Estimates for ideal, clean interfaces

Pt(100) [Fm-3m] on a Nb2Se9(010) [P-1] substrate was studied in estimated r2SCAN+rVV10 (remark: this method failed a lab check: work of separation), where its work of separation equals 2.28 J/m².